Within ML-r2SCAN, AuTaS2 (C2/m) is found to have a reflectance (550 nm) of 38.6 %.

Within ML-r2SCAN, Cu5 Ga2 Rh1 (I4/mmm, tetragonal) is found to have a reflectance (550 nm) of 59.7 %.

Within ML-r2SCAN, As1 Ba2 Co5 Pd6 Sn4 (Cm, monoclinic) is found to have a reflectance (550 nm) of 52.4 %.

Within ML-r2SCAN, Pt1 Rh5 Sc4 (P4/mmm, tetragonal) is found to have a reflectance (550 nm) of 48.4 %.

Fe12 Ir1 Ni8 Pt3 (Cm, monoclinic) was studied in ML-r2SCAN, where its reflectance (550 nm) equals 60.0 %.

Within ML-r2SCAN, In1 Pt3 Sn2 (P2_1/m, monoclinic) is found to have a reflectance (550 nm) of 56.6 %.

Within ML-r2SCAN, Nb14 Rh1 Ta1 (R-3m, rhombohedral) is found to have a reflectance (550 nm) of 62.1 %.

BaAl4Ga9Cu6Rh4 (P4/mmm) was studied in ML-r2SCAN, where its reflectance (550 nm) equals 57.9 %.

H2 Pd1 Sb4 (Immm, orthorhombic) was studied in ML-r2SCAN, where its reflectance (550 nm) equals 58.6 %.

Within ML-r2SCAN, In9 Ru2 Y3 (I4mm, tetragonal) is found to have a reflectance (550 nm) of 52.8 %.

Within ML-r2SCAN, Ba2 Cu1 Ge1 Rh1 (P4/nmm, tetragonal) is found to have a reflectance (550 nm) of 40.5 %.

Ac3 As1 Nb3 Se1 Sn1 (Cm, monoclinic) was studied in ML-r2SCAN, where its reflectance (550 nm) equals 45.8 %.

NiTe8Pt2Rh (C2/m) was studied in ML-r²SCAN+rVV10, where its reflectance (550 nm) equals 61.7 %.

Within ML-r2SCAN, Hf1 Mo3 Ta2 (P4/mmm, tetragonal) is found to have a reflectance (550 nm) of 45.9 %.

Within ML-r2SCAN, Re1 S6 Ta2 (Cm, monoclinic) is found to have a reflectance (550 nm) of 30.9 %.

Within ML-r2SCAN, Mg5Rh6Ge (I-4) is found to have a reflectance (550 nm) of 54.5 %.

Within ML-r2SCAN, Cr3 Pd1 Te8 (C2, monoclinic) is found to have a reflectance (550 nm) of 45.4 %.

Within ML-r2SCAN, HfTa3Ge2 (Fmm2) is found to have a reflectance (550 nm) of 50.5 %.

Within ML-r2SCAN, O8 Ru1 Sr4 Zr1 (P-3m1, trigonal) is found to have a reflectance (550 nm) of 14.6 %.

Within ML-r2SCAN, Au12 Rb2 Sn7 (P-6, hexagonal) is found to have a reflectance (550 nm) of 65.2 %.

Ca2ReCoN2 (P42/mnm) was studied in ML-r2SCAN, where its reflectance (550 nm) equals 41.9 %.

Within ML-r2SCAN, Au4 Ga7 Ni1 Zn4 (Pmmn, orthorhombic) is found to have a reflectance (550 nm) of 66.3 %.

Within ML-r2SCAN, Cu1 Hf1 Mn1 (I4mm, tetragonal) is found to have a reflectance (550 nm) of 51.0 %.

Ca4CuZn3 (Pmm2) was studied in ML-r2SCAN, where its reflectance (550 nm) equals 70.8 %.

Within ML-r2SCAN, Ba1 Ca2 Ga2 (C2/m, monoclinic) is found to have a reflectance (550 nm) of 50.4 %.

Within ML-r2SCAN, RhNi6Nb (P4/mmm) is found to have a reflectance (550 nm) of 65.7 %.

Mg2 Pd4 Pt2 Si1 (I4/mmm, tetragonal) was studied in ML-r2SCAN, where its reflectance (550 nm) equals 63.9 %.

Zr6Rh7Al16 (Fm-3m) was studied in ML-r2SCAN, where its reflectance (550 nm) equals 50.8 %.

Within ML-r2SCAN, Au17 Ca2 Mg12 Ta7 (P-6m2, hexagonal) is found to have a reflectance (550 nm) of 59.8 %.

Au3 Cu6 Ge1 (P2_1/m, monoclinic) was studied in ML-r2SCAN, where its reflectance (550 nm) equals 66.5 %.

Within ML-r2SCAN, Au3 Cd6 Fe3 N2 P3 Zr4 (P4/mmm, tetragonal) is found to have a reflectance (550 nm) of 50.5 %.

Within ML-r2SCAN, Au1 Co1 Sc2 Sn4 (Amm2, orthorhombic) is found to have a reflectance (550 nm) of 53.8 %.